Values estimated by a neural network for possibly hypothetical materials (not simulated directly):

Mo3Ta on amorphous HfSiO4 was studied in ML-DFT (r2SCAN) (remark: a learned potential made the glass), where its unrelaxed work of separation equals 1.9 J m⁻².
Within ML-DFT (r2SCAN), the (211) surface plane of NaLaO2 (sodium lanthanum oxide) (I4_1/amd, no. 141) is found to have an ionisation energy of 3.8 eV.
Within ML-r²SCAN+rVV10, AsLa4SZr2 (Imma, no. 74) is found to have a predicted band gap of 0.0 eV.
Al3N4Sc (P3m1, no. 156) was studied in ML-DFT (r2SCAN), where its high-frequency dielectric constant equals 4.9.
Within ML-DFT (r2SCAN), Am3Ge4Na3P2S18 (P1, no. 1) (remark: without LO-TO splitting) is found to have a top zone-centre optical mode of 527 1/cm.
Within ML-r²SCAN with HSE06's shift, amorphous 60.6SiO2-33HfO2-6.4Al2O3 (mol%) (remark: a learned potential made the glass; this method failed a lab check) is found to have a predicted Tauc bandgap Eg of 6.2 eV.
Te at the As position in loellingite iron diarsenide (in the growth environment that most promotes this defect) was studied in ML-r²SCAN with HSE06 band edges (remark: further charges may be stable), where its ΔHf (EF = E_VBM + Eg/2) equals 0.4 eV.
Within ML-DFT (r2SCAN), a NbPt gate electrode on a-Al2O3, interfacial oxygen 4.5 nm⁻² (remark: a learned potential made the glass) is found to have an unrelaxed work of separation of 2.7 J m⁻².
CuH4O4Rb2 (Pbca, no. 61) was studied in ML-r²SCAN+rVV10, where its electron effective mass equals 24 mₑ.
Fe9Lu2N5Pt4 (I4/mmm, no. 139) was studied in ML-DFT (r2SCAN), where its heat of formation equals -0.5 eV per atom.
A dilute Ga solute in Mo (Im-3m) was studied in ML-DFT (r2SCAN), where its impurity solution energy relative to its pure element equals -0.2 eV.
Within ML-r²SCAN+U and HSE06, Na2Mg3InCuRuO8 (P21/c) is found to have a static k value of 11.
amorphous As26Se35Ti39 was studied in ML-r²SCAN with HSE06's shift (remark: a learned potential made the glass; this method failed a lab check), where its predicted Tauc bandgap Eg equals 1.9 eV.
Within ML-DFT (r2SCAN), B2Nb4O9Ta (P4/mmm, no. 123) is found to have a plasma frequency ωp of 2.0 eV.
Within an ML model of a learned potential, amorphous Y0.51Ge0.39Ta0.1O1.373N0.281 is found to have a mass per unit volume of 5.1 g/cm^3.
the TaS2/1L-MoSe2 junction was studied in ML-r²SCAN+rVV10, where its unrelaxed work of separation W_sep equals 0.4 J m⁻².